These calculated values have been blurred a little, so none is exact.

Turning to P substituting for As at the Al0.25Ga0.75As/GaAs(001) heterointerface (impurity sheet density 1.56×10¹⁴ cm⁻²), the approximate HSE06 band offset shift (Al0.25Ga0.75As − GaAs) amounts to about 0.01 eV.
Approximate r²SCAN band offset shift (In0.5Al0.5As − In0.5Ga0.5As) for P substituting for As at the In0.5Al0.5As/In0.5Ga0.5As(001) heterointerface (impurity sheet density 0.72×10¹⁴ cm⁻²): about 0.0 eV.
System: Sb in place of As or P at the interface of In0.5Ga0.5P on GaAs(001) (0.78×10¹⁴ per cm²); functional: approximate r²SCAN; band offset shift (In0.5Ga0.5P − GaAs): 0.0 eV.
Approximate HSE06 change in ΔE_v and ΔE_c (GaAs − Ge) for Se substituting for Ge at the interface between GaAs and the Ge(001) substrate (impurity sheet density 1.55×10¹⁴ cm⁻²): about 0.39 eV.
We consider Sc substituting for Al, Ga or In at the In0.5Al0.5As/In0.5Ga0.5As(001) interface (impurity sheet density 0.72×10¹⁴ cm⁻²), for which the approximate r²SCAN band offset shift (In0.5Al0.5As − In0.5Ga0.5As) is about 0.02 eV.
As for P in place of As at the interface of In0.25Ga0.75As on GaAs(001) (1.56×10¹⁴ per cm²), the band offset shift (In0.25Ga0.75As − GaAs) with approximate HSE06 comes out at about -0.01 eV.
The approximate HSE06 result for the band offset shift (In0.5Al0.5P − In0.5Ga0.5P) of B substituting for Al, Ga or In at the In0.5Al0.5P/In0.5Ga0.5P(001) interface (impurity sheet density 1.55×10¹⁴ cm⁻²) is -0.01 eV.
In the approximate r²SCAN description of B incorporated on Ga or In sites at the In0.5Ga0.5P/GaAs(001) heterojunction interface (impurity sheet density 1.56×10¹⁴ cm⁻²), the band offset shift (In0.5Ga0.5P − GaAs) is about 0.00 eV.
The approximate r²SCAN data give the band offset shift (Al0.25Ga0.75As − GaAs) for N substituting for As at the Al0.25Ga0.75As/GaAs(001) heterointerface (impurity sheet density 1.56×10¹⁴ cm⁻²) as 0.06 eV.
At the approximate HSE06 level, the band offset shift (In0.25Ga0.75As − GaAs) for P in place of As at the interface of In0.25Ga0.75As on GaAs(001) (1.56×10¹⁴ per cm²) is about -0.01 eV.
The approximate r²SCAN data give the change in ΔE_v and ΔE_c (GaAs − Ge) for O as an interstitial at the interface of GaAs on Ge(110) (1.46×10¹⁴ per cm²) as 0.06 eV.
The approximate r²SCAN change in the band-edge discontinuities (Ge side minus Si side) for the Ge/Si(111) heterojunction with Sn on an interfacial Ge or Si site (impurity sheet density 1.95×10¹⁴ cm⁻²) is 0.01 eV.
For a system consisting of N in place of As at the interface of Al0.25Ga0.75As on GaAs(001) (1.56×10¹⁴ per cm²), the approximate r²SCAN band offset shift (Al0.25Ga0.75As − GaAs) is about 0.04 eV.
The approximate r²SCAN prediction for the band offset shift (AlN − GaN) of Sc in place of Al or Ga at the interface of AlN on GaN(0001) (2.85×10¹⁴ per cm²) is about 0.0 eV.
For reference, the approximate HSE06 band offset shift (InAs − GaSb) for B in place of Ga at the interface of InAs on GaSb(001) (1.33×10¹⁴ per cm²) is about 0.02 eV.
The approximate r²SCAN functional places the band offset shift (In0.5Ga0.5As − InP) for Fe incorporated on Ga or In sites at the In0.5Ga0.5As/InP(001) heterojunction interface (impurity sheet density 1.43×10¹⁴ cm⁻²) at -0.02 eV.
What does approximate r²SCAN give for the band offset shift (In0.5Ga0.5P − GaAs) of Sc in place of Ga or In at the interface of In0.5Ga0.5P on GaAs(001) (1.56×10¹⁴ per cm²)? 0.01 eV.
